Estimates, from a fitted model

For each compound: ML-estimated energy gap [eV]; ML-estimated Young's modulus [GPa]; ML-estimated high-frequency dielectric constant
Al1.86Cu0.14S2.6 3.1 92 5.6
Lu2Sn2O6.72S0.28 (Fd-3m, #227) 4.3 230 4.03
CaCu0.94Co0.06N 1.4 115 7.9
Eu10Tl2N2O23 2.4 110 4.53
Ag2Sn(AsSe3)2 (P-3, #147) 1.2 36.9 11.7
LaMn0.3Zn0.7PO 1.2 111 8.2
Ga2GeSe5 2.1 55 7.1
GaAgTeSe 1.4 47.1 7.8
KIn(IO3)4 4.2 40.5 3.76
NbAg0.2Na0.8Se2O7 3.2 71 4.08
Ge0.05Pb0.9Se0.95S0.1 0.32 61 19.8
Ca1.2Ba0.8NiOsO6 0.46 150 8.3
Ga0.62Cu0.4875Ag0.1625Ge0.385S2 2.4 73 6.3
Na1.92Li0.08Ti3O7 3.5 133 3.95
Cs2SnI5.6Cl0.4 1.3 13.0 4.52
Mn0.55Zn0.45SnN2 1.3 189 7.3
Pt0.1Zr0.9O2 (Fm-3m, #225) 3.4 244 5.1
La1.94Y0.06Co2Se2O3 1.4 107 6.1
Zn0.985Hf0.015S 3.6 84 5.1
Sb2Pt0.95Pd0.05 (Pa-3, #205) 0.09 164 32.4
Al3AgTe5 2.3 46.6 7.1
YbMnF5 4.9 84 2.24
DyCo(BiO3)2 1.7 118 5.6
CaGeN2 3.7 164 4.92
LiDyS2 3.4 78 5.1
NbZn2B2N5 3.1 188 5.2
CdIn2SnAs4 0.27 68 12.6
barium orthogermanate (Ba2GeO4) 5.1 86 3.43
tungsten trisulfide (WS3) (P2_1/m, #11) 1.3 56 10.0
La3Mo(BrO2)3 3.1 88 4.35
K0.95Cs0.05Br 7.1 18.6 2.32
SnSbS2Br 1.7 33.7 8.4